Estimates, from a fitted model

props['Er(InSe2)3']['ML-estimated band gap'] = '0.78 eV'
props['LaBe3P3']['ML-estimated band gap'] = '0.25 eV'
props['TiFO [Pmmn]']['ML-estimated band gap'] = '1.40 eV'
props['monoclinic LiTbSiS4 [P21/c, #14]']['ML-estimated band gap'] = '3.34 eV'
props['AlSiAgSeO3']['ML-estimated band gap'] = '3.97 eV'
props['La2Eu3Bi4S12']['ML-estimated band gap'] = '0.91 eV'
props['BaTm(IO3)5']['ML-estimated band gap'] = '4.81 eV'
props['Ti0.867Rh0.5852Fe0.8778Sb']['ML-estimated band gap'] = '1.11 eV'
props['Na3CaFe0.03Mn0.97N3']['ML-estimated band gap'] = '0.94 eV'
props['Cd2FeN2F']['ML-estimated band gap'] = '2.16 eV'
props['Cs2Ba3(As2O7)2 [P212121]']['ML-estimated band gap'] = '4.08 eV'
props['CsEu0.25Yb0.75ZnO3']['ML-estimated band gap'] = '3.78 eV'